| crystal | space group | case | theory | ionisation energy [eV] |
|---|---|---|---|---|
| orthorhombic ZnSiN2(010) slab | Pna21, No. 33 | from the bulk band edges | ML-hybrid DFT (HSE06) | 7.10 |
| tetragonal Sr3TiO5(100) slab | I4/mcm, No. 140 | from the bulk band edges | ML-hybrid DFT (HSE06) | 3.21 |
| Sc2(UO4)3 | R-3c | (0001) surface, from the bulk band edges | ML-hybrid DFT (HSE06) | 8.87 |
| Ac4N2S3 | Pnnm | (101) surface, from the bulk band edges | ML-DFT (r2SCAN) | 4.22 |
| monoclinic BaSnP2O7(100) slab | P21, No. 4 | from the bulk band edges | ML-r²SCAN+U | 6.24 |
| AlMoF6 | Fm-3m | (110) surface, from the bulk band edges | ML-hybrid DFT (HSE06) | 8.72 |
| triclinic Ba2GdGaS5(001) slab | P-1, No. 2 | from the bulk band edges | ML-DFT (r2SCAN) | 5.20 |
| rhombohedral SrMnO3(10-11) slab | R-3m, No. 166 | from the bulk band edges | ML-hybrid DFT (HSE06) | 5.61 |
| rhombohedral RbNaMo2O4(01-12) slab | R-3m, No. 166 | from the bulk band edges | ML-r²SCAN+U | 2.96 |
| KGaTe2 | I4/mcm | (100) surface, from the bulk band edges | ML-r²SCAN+rVV10 | 5.52 |
| rhombohedral Ag3NSO3(0001) slab | R3c, No. 161 | from the bulk band edges | ML-DFT (r2SCAN) | 5.87 |
| tetragonal CdAu2SiS4(001) slab | P-4, No. 81 | from the bulk band edges | ML-hybrid DFT (HSE06) | 6.35 |
| LiBaP | P42/mmc | (001) surface, from the bulk band edges | ML-DFT (r2SCAN) | 1.84 |
| tetragonal BaAg2GeS4(110) slab | I-42m, No. 121 | from the bulk band edges | ML-hybrid DFT (HSE06) | 4.55 |
| triclinic Ba7SrSn8O16(112) slab | P1, No. 1 | from the bulk band edges | ML-hybrid DFT (HSE06) | 3.87 |
| scheelite-type RbIO4(103) slab | - | from the bulk band edges | ML-hybrid DFT (HSE06) | 9.04 |
| SrTa4SO14 | I41/amd | (110) surface, from the bulk band edges | ML-hybrid DFT (HSE06) | 8.59 |
| monoclinic La11Y5O24(20-1) slab | C2, No. 5 | from the bulk band edges | ML-hybrid DFT (HSE06) | 5.99 |
| tetragonal BeZnGaAgS4(001) slab | I-42m, No. 121 | from the bulk band edges | ML-hybrid DFT (HSE06) | 6.07 |
| triclinic CaAl2Si2O8(001) slab | P-1, No. 2 | from the bulk band edges | ML-DFT (r2SCAN) | 8.00 |
| orthorhombic CHNaN2(011) slab | P212121, No. 19 | from the bulk band edges | ML-hybrid DFT (HSE06) | 6.05 |
| Ag2MnSiS4 | Pmn21 | (120) surface, from the bulk band edges | ML-hybrid DFT (HSE06) | 6.22 |
| orthorhombic GeO2(110) slab | Pbcn, No. 60 | from the bulk band edges | ML-hybrid DFT (HSE06) | 9.40 |
| CaSiO3 | P-1 | (010) surface, from the bulk band edges | ML-hybrid DFT (HSE06) | 6.80 |
| orthorhombic ordered K0.75Li0.25Si(101) slab | Pnma, No. 62 | from the bulk band edges | ML-DFT (r2SCAN) | 2.83 |
| monoclinic AgSCP(11-1) slab | C2/c, No. 15 | from the bulk band edges | ML-hybrid DFT (HSE06) | 5.78 |
| tetragonal In2CaSe4(101) slab | I-42m, No. 121 | from the bulk band edges | ML-r²SCAN+rVV10 | 6.13 |
| monoclinic Ag2TeOS2(010) slab | Cc, No. 9 | from the bulk band edges | ML-r²SCAN+rVV10 | 5.84 |
| triclinic C12H19NOZn(1-11) slab | P-1, No. 2 | from the bulk band edges | ML-r²SCAN+rVV10 | 5.15 |
| orthorhombic RbInTe(100) slab | Pnma, No. 62 | from the bulk band edges | ML-hybrid DFT (HSE06) | 3.15 |
| tetragonal Ba2GeS4(101) slab | I4/mmm, No. 139 | from the bulk band edges | ML-r²SCAN+rVV10 | 4.99 |
| orthorhombic BaCa2CuO4(001) slab | Cmcm, No. 63 | from the bulk band edges | ML-DFT (r2SCAN) | 3.48 |